compound, space group, theory, remark, result
SiO2(100) (I-42d)/monoclinic SrBi2O4(100) heterojunction, -, ML-r2SCAN+rVV10 with HSE06 band edges, -, valence offset (film less substrate) -2.71 eV
Ba3SrCa, Cmcm, ML-r²SCAN, -, predicted band gap 0.00 eV
a-Si0.79Ge0.11B0.1OxNy (N/(N+O) = 0.22), -, ML-r²SCAN, a learned potential made the glass, static dielectric constant 4.82
crystalline ScTa on an a-HfSiO4 substrate, -, ML-r²SCAN, a learned potential made the glass; this method failed a lab check, effective work function 3.80 eV